Surrogate-model predictions

orthorhombic HfSi(210) deposited on cubic ZnS(110) by ML-estimated r2SCAN+rVV10 (remark: this method failed a lab check: work of separation) => ideal work of separation 0.99 J/m^2
monoclinic NbAs₂(20-1) deposited on cubic TmAu(110) by ML-estimated r2SCAN+rVV10 => ideal work of separation 2.5 J/m^2
TiAl3-type NbGa₃(001) deposited on tetragonal Ba₂ZrO₄(001) by ML-estimated r2SCAN+rVV10 (remark: this method failed a lab check: work of separation) => ideal work of separation 0.72 J/m^2
cubic Laves phase MgCu₂(111) deposited on hexagonal NbSi₂(0001) by ML-estimated r2SCAN+rVV10 => ideal work of separation 4.16 J/m^2
cubic MgPd(111) deposited on hexagonal VB₂(10-11) by ML-estimated r2SCAN+rVV10 => ideal work of separation 2.72 J/m^2
MgCu2-type HfMo₂(110) deposited on cubic ZrB₁₂(110) by ML-estimated r2SCAN+rVV10 => ideal work of separation 6.32 J/m^2
CuAu(101) on B-ended W2B(001) (CuAl2 structure) by ML-estimated r2SCAN+rVV10 (remark: this method has passed no lab check, and failed one on pairs that react) => ideal work of separation 3.07 J/m^2
cubic TiC(100) deposited on cubic Mo₃Ga(100) by ML-estimated r2SCAN+rVV10 => ideal work of separation 3.11 J/m^2
orthorhombic BaZnF₄(010) deposited on tetragonal ZnSnAs₂(101) by ML-estimated r2SCAN+rVV10 => ideal work of separation 0.38 J/m^2
tetragonal CrO₂(110) deposited on orthorhombic Zr₃AlN(021) by ML-estimated r2SCAN+rVV10 => ideal work of separation 4.51 J/m^2
tetragonal Nb₃B₂(100) deposited on face-centered cubic Al(100) by ML-estimated r2SCAN+rVV10 => ideal work of separation 4.04 J/m^2
VSi₂(0001) (C40 structure) covered by Cu(001) by ML-estimated r2SCAN+rVV10 (remark: this method has passed no lab check, and failed one on pairs that react) => ideal work of separation 3.36 J/m^2
CaWO₄(001) (scheelite structure) covered by Cu(001) by ML-estimated r2SCAN+rVV10 (remark: this method failed a lab check: a work of adhesion's change between two substrates) => ideal work of separation 0.63 J/m^2
body-centered cubic Mo(100) deposited on tetragonal ZnSiAs₂(110) by ML-estimated r2SCAN+rVV10 (remark: this method failed a lab check: work of separation) => ideal work of separation 3.26 J/m^2
hexagonal Ta₅N₆(0001) deposited on Cu3Au-type VIr₃(100) by ML-estimated r2SCAN+rVV10 => ideal work of separation 3.42 J/m^2
tetragonal MgF₂(101) deposited on orthorhombic ScAlO₃(001) by ML-estimated r2SCAN+rVV10 => ideal work of separation 1.19 J/m^2